Approximate values from a learned model (not simulated directly)

## Sr(001) on Nb2C(01−11) (anti-CdI2 structure)
ML-r2SCAN+rVV10 results
remark: this method failed a lab check
work of separation W_sep: 1.53 J m⁻²

## TiAl(101) on Ga2O3(01−12) (corundum structure)
ML-r2SCAN+rVV10 results
remark: this method failed a lab check
work of separation W_sep: 2.50 J m⁻²

## W(110) on MoB2(01−12) (rhombohedral MoB2 structure)
ML-r2SCAN+rVV10 results
remark: this method failed a lab check
work of separation W_sep: 4.64 J m⁻²

## Cu(001) on Pd2Si(11−21) (Fe2P structure)
ML-r2SCAN+rVV10 results
remark: this method failed a lab check
work of separation W_sep: 3.07 J m⁻²

## Pb(111) on TiAl-terminated Ti3AlC(001) (antiperovskite structure)
ML-r2SCAN+rVV10 results
remark: this method failed a lab check
work of separation W_sep: 1.62 J m⁻²

## Fe(110) on WB(112) (α-MoB structure)
ML-r2SCAN+rVV10 results
remark: this method failed a lab check
work of separation W_sep: 4.62 J m⁻²

## Bi(0001) on Na2O(111) (antifluorite structure)
ML-r2SCAN+rVV10 results
remark: this method failed a lab check
work of separation W_sep: 0.30 J m⁻²

## TiAl(101) on CaWO4(112) (scheelite structure)
ML-r2SCAN+rVV10 results
remark: this method failed a lab check
work of separation W_sep: 1.27 J m⁻²

## Pt(001) on Ta2C(01−11) (anti-CdI2 structure)
ML-r2SCAN+rVV10 results
remark: this method failed a lab check
work of separation W_sep: 5.07 J m⁻²

## Rh(111) on Sr-terminated SrHfO3(101) (orthorhombic perovskite structure)
ML-r2SCAN+rVV10 results
remark: this method failed a lab check
work of separation W_sep: 1.14 J m⁻²

## Pt(111) on RuO2(100) (rutile structure)
ML-r2SCAN+rVV10 results
remark: this method failed a lab check
work of separation W_sep: 1.77 J m⁻²

## Ru(0001) on Mo-terminated MoB2(0001) (rhombohedral MoB2 structure)
ML-r2SCAN+rVV10 results
remark: this method failed a lab check
work of separation W_sep: 5.71 J m⁻²

## Cu(111) on NiSi(210) (MnP structure)
ML-r2SCAN+rVV10 results
remark: this method failed a lab check
work of separation W_sep: 3.06 J m⁻²

## Ag(111) on CaSnO3(001) (orthorhombic perovskite structure)
ML-r2SCAN+rVV10 results
remark: this method failed a lab check
work of separation W_sep: 1.00 J m⁻²

## Bi(0001) on BaO-terminated BaZrO3(001) (cubic perovskite structure)
ML-r2SCAN+rVV10 results
remark: this method failed a lab check
work of separation W_sep: 0.32 J m⁻²

## Al(001) on Mo-terminated SrMoO3(001) (cubic perovskite structure)
ML-r2SCAN+rVV10 results
remark: this method failed a lab check
work of separation W_sep: 2.02 J m⁻²

## K(110) on Sc2Si2O7(110) (thortveitite structure)
ML-r2SCAN+rVV10 results
remark: this method failed a lab check
work of separation W_sep: 0.43 J m⁻²

## RuAl(110) on TaB(111) (CrB structure)
ML-r2SCAN+rVV10 results
remark: this method failed a lab check
work of separation W_sep: 4.63 J m⁻²

## Pb(111) on Zr-ended CaZrO3(010) (orthorhombic perovskite structure)
ML-r2SCAN+rVV10 results
remark: this method failed a lab check
work of separation W_sep: 0.58 J m⁻²

## CuZn(110) on MoN(0001) (δ-MoN structure)
ML-r2SCAN+rVV10 results
remark: this method failed a lab check
work of separation W_sep: 2.46 J m⁻²

## Sb(0001) on LaOCl(001) (matlockite structure)
ML-r2SCAN+rVV10 results
remark: this method failed a lab check
work of separation W_sep: 0.23 J m⁻²

## CoAl(110) on Sc-terminated ScB2(11−21) (aluminium diboride structure)
ML-r2SCAN+rVV10 results
remark: this method failed a lab check
work of separation W_sep: 2.50 J m⁻²

## Re(0001) on CaWO4(001) (scheelite structure)
ML-r2SCAN+rVV10 results
remark: this method failed a lab check
work of separation W_sep: 0.99 J m⁻²

## NiAl(110) on YVO4(110) (zircon structure)
ML-r2SCAN+rVV10 results
remark: this method failed a lab check
work of separation W_sep: 0.79 J m⁻²